These calculated values have been blurred a little, so none is exact.

The short answer is that the approximate r²SCAN lowest energy found at a separation of 4.21 Å relative to the nearest-neighbor pair (charge state 0) for a nearest-neighbor Ti_{Mg}–v_{Mg} pair in B1 magnesium oxide is about 0.3 eV.
Using approximate r2SCAN+rVV10 with HSE06 band edges, we find that the barrier height for electrons going from WTeS to PtSSe for PtSSe on WTeS is about 0.1 eV.
For a system consisting of substitutional Bi on the As site at the Al0.5Ga0.5As/GaAs(001) interface (incorporated dose: 1.56x10^14 at/cm2), the approximate r²SCAN change in the band discontinuities ΔEv and ΔEc (Al0.5Ga0.5As minus GaAs) is about 0.00 eV.
For a nearest-neighbor Ge_{Y}–Ge_{Y} pair in cubic yttrium oxide (Ia-3), approximate HSE gives the binding energy for neutral pair from neutral constituents (positive if bound) as 1.98 eV.
According to approximate r²SCAN, the transition level ε(4−/2−) measured from the VBM for a nearest-neighbor v_{Al}–H_{i} pair in θ-alumina (remark: v_Al–H_i(-4) may not be converged) equals 5.7 eV.
The short answer is that the approximate HSE metastable transition level ε(−/0) measured down from the CBM for C on O's site next to interstitial H in β-Ga2O3 (C2/m) is about 1.9 eV.
Approximate r2SCAN (VASP, relaxed, force limit: 0.01, spin orbit: False) predicts the ΔΦBn for a-Ti0.50Si0.50/Si (contact sample 3, dopant: In_Si, plane 4, site 2, NN: 4 Si) to be 0.5 eV.
For InAs0.9375Sb0.0625/Al0.1875Ga0.8125Sb on InAs(001), the barrier height for holes going from InAs0.9375Sb0.0625 to Al0.1875Ga0.8125Sb expected from approximate HSE06 + SOC is about -0.4 eV.
In the approximate HSE description of Hf on Ga's site next to Ti on Ga's site in beta-Ga2O3 (C2/m), the binding energy for neutral pair from neutral constituents (positive if bound) is about 0.50 eV.
The barrier height for electrons going from CdGeAs2 to SrTa4O11 for P6322 SrTa4O11(11-20) on I-42d CdGeAs2(100), according to approximate r2SCAN+rVV10 with HSE06 band edges, is 0.34 eV.
